Values estimated by a neural network for possibly hypothetical materials.

Compound & Symmetry & Case & Functional & Remark & Result \\
\hline
GaAs/Zn$_{0.25}$Mg$_{0.75}$S heterojunction, (110) orientation, at the in-plane lattice constant of GaAs$_{0.25}$P$_{0.75}$ & - & - & ML-HSE06+SOC & this method failed a lab check & hole barrier from the first layer into the second layer 2.47 eV \\
CuCd2BiS4 & I-4 & (100) surface, from the bulk band edges & ML-HSE & - & valence band maximum below the vacuum level 5.58 eV \\
KNbO$_3$/Ba$_{0.5}$Pb$_{0.5}$Sn$_{0.25}$Ti$_{0.75}$O$_3$ heterojunction, (001) orientation, at the in-plane lattice constant of Ba$_{0.5}$Pb$_{0.5}$TiO$_3$ & - & - & an ML model of a dielectric-dependent hybrid+SOC & this method failed a lab check & hole barrier from the first layer into the second layer -0.53 eV \\
Pnma GeSe(100) on R-3c MgCO3(10-14) & - & - & ML-r2SCAN+rVV10 & this method failed a lab check & W$_{sep}$ 0.29 J/m² \\
amorphous 62.9SiO$_2$-14.3Lu$_2$O$_3$-22.9TiO$_2$ (mol%) & - & - & ML-r2SCAN+rVV10 & a learned potential made the glass & formation energy per atom -3.22 eV per atom \\
amorphous 78.5HfO$_2$-10.5Y$_2$O$_3$-6.6ZrO$_2$-4.4SiO$_2$ (mol%) & - & - & ML-r2SCAN+rVV10 & a learned potential made the glass & formation energy per atom -3.74 eV per atom \\
Cu$_{15}$Ta$_3$Nb$_2$S$_{20}$ & P$\bar{4}$2m & Li$_{i}$ center & an ML model of the study of a defect (r2SCAN, against HSE06's band edges) & further charges may be stable & defect formation enthalpy at mid-gap E$_F$ under the growth conditions most favourable to the defect 0.83 eV \\
Rh(110)–1L TiS$_3$ interface & - & - & ML-r2SCAN+rVV10 & - & ideal work of separation (unrelaxed) 3.07 J/m² \\
Mg2Sc5Cd4Re3O21 & Cc & - & ML-r²SCAN & - & hole mass 8.5 m0 \\
Cd in Ta at 850 K & - & - & ML-r²SCAN & - & intergranular segregation free energy -0.41 eV \\
Zn(BI$_4$)$_2$ & C2/c & - & ML-r2SCAN and r2SCAN+rVV10 & - & electronic dielectric constant 3.93 \\
Au2Bi on SiGe(110) & - & - & ML-r2SCAN with HSE06 band edges & this method failed a lab check & n-type barrier height 0.86 eV \\